Surrogate-model predictions

We ran ML-estimated r2SCAN on vacancy-mediated N_O (V_O partner), q = +1 in ZrO2 (P42/nmc) (tetragonal) and found that its hopping barrier for long-range diffusion is 1.19 eV.

When mobile interstitial Cr, q = +3 in SiC (F-43m) (3C) is calculated with ML-estimated r2SCAN, the migration barrier is 3.38 eV.

We ran ML-predicted HSE06 on Ca in interstitial configuration in the +2 charge state in zinc-blende CdTe and found that its migration barrier is 0.9 eV.

When the P_O–V_O complex with charge -1 in Al2O3 (corundum) is calculated with ML-estimated r2SCAN, the migration barrier is 4.98 eV.

When interstitial vanadium diffusion in bixbyite Sc2O3 (q = +3) is calculated with surrogate r²SCAN, the migration barrier is 1.9 eV.

We ran ML-r2SCAN on Mg on Si moving with a neighbouring V_Si in CoSi2 (fluorite-type) and found that its diffusion barrier is 2.02 eV.

When diffusing Ge interstitials carrying total charge +4 in ZnS (zinc-blende) is calculated with ML-predicted r2SCAN, the migration enthalpy is 1.84 eV.

We ran estimated HSE06 on interstitial K atoms [+1] in Ge (Fd-3m) (diamond-cubic) and found that its migration barrier is 1.35 eV.

When Re_Ga bound to a nearest-neighbour Ga vacancy carrying total charge -2 in Ga2O3 (C2/m) (β-phase) is calculated with ML-predicted r2SCAN, the rate-limiting migration barrier is 2.76 eV.